Provenance: each value below was estimated by a machine-learned model emulating the named method, and none was calculated or measured. Some random noise has been added.

The estimated HSE06 interstitial binding energy (relative to the existing neutral cluster and a distant neutral interstitial, positive if bound) for the defect in Ge made by adding a single vanadium interstitial to a complex of one vacancy and one Zn on adjoining lattice sites is 2.74 eV.
The value we adopt for the estimated r2SCAN+rVV10 relaxed film-substrate work of separation of the Au(001)/MnP-type NiSi(011) stack with 6.0e14 Cl atoms per square centimetre between the layers (remark: this method has passed no lab check, and failed one on pairs that react) is about 0.7 J/m².
The value we adopt for the estimated HSE06 pair binding energy of the Li_Ge substitutional defect and the Mg_Ge substitutional defect in adjacent positions in the SiGe, ordered as zinc blende (the real alloy is random) lattice (remark: all defects neutral) is 2.35 eV.
For the Pd(001)/fluorite-type CdF2(111) boundary decorated with 3.2e14 C atoms per square centimetre (remark: not checked against measurements), we find the estimated r2SCAN work of separation (relaxed, with the impurity staying on whichever surface gives the lower energy) to be 0.55 J/m2.
